# Predictions of a model fitted to DFT for real and hypothetical materials (not first-principles results)

When the Cu interstitial in Mg16S3Se13 (space group P63/mmc) is calculated with an ML model of the study of a defect (r²SCAN, against HSE06's band edges) (remark: further charges may be stable), the defect formation energy for a midgap Fermi level, minimized over the allowed atomic chemical potentials is 1.3 eV.

We ran ML-r²SCAN on the (10-13) surface of Li3ScF6 (space group P-3c1) and found that its E_surf is 0.5 J/m2.

When BaGa2Te4 (space group Cccm) is calculated with ML-r²SCAN+rVV10, the CBM effective mass is 0.26 m_e.

When F3H4NPb (space group R3c) is calculated with ML-r²SCAN, the hole effective mass is 0.8 m_e.

When norrishite (KLiMn2O12Si4) is calculated with ML-r²SCAN+U, the shear modulus is 37 GPa.

We ran ML-r²SCAN with HSE06 band edges on ZrBi on ZnO(0001) (remark: this method failed a lab check) and found that its n-type Schottky barrier height is -0.9 eV.

When amorphous Bi0.69Nb0.13W0.11Ta0.07Ox is calculated with ML-r²SCAN+rVV10 (remark: a learned potential made the glass), the Young's modulus of elasticity is 49 GPa.

We ran ML-r²SCAN+rVV10 on Pm-3m Sr3BiN(100) on I4/mmm Ba2ZrO4(001) (remark: this method failed a lab check) and found that its work of separation is 1.0 J/m2.